Estimates from a network trained on simulations for possibly hypothetical materials (not simulated directly):

According to ML-r²SCAN+rVV10, amorphous C73Al21N6 at 3.056 g/cm³ (remark: a learned potential made the glass) has an energy of formation from the elements of 0.37 eV per atom.
According to ML-r²SCAN+rVV10, La0.8Nb0.2O1.7 glass (remark: a learned potential made the glass) has an energy of formation from the elements of -3.57 eV per atom.
According to ML-r²SCAN+rVV10, ZnSiHfOxNy glass (Zn:Si:Hf = 72:22:6, O:N = 51:49) (remark: a learned potential made the glass) has an energy of formation from the elements of -1.35 eV per atom.
At the ML-r²SCAN+rVV10 level, amorphous Al61La23Si16 oxynitride with 16% N (remark: a learned potential made the glass) shows an energy of formation from the elements of -2.99 eV per atom.